Estimates from a network trained on simulations for real and hypothetical materials (not simulated directly)

K2Zn(PO4)(OH) (P2_1/c), at 300 K by ML-DFT-r2SCAN -> median mean free path Λ of thermal energy carriers 9 nm
AlAu2Zn4 (Cmmm) by ML-DFT-r2SCAN -> interband ε_2 at 1.5 eV 29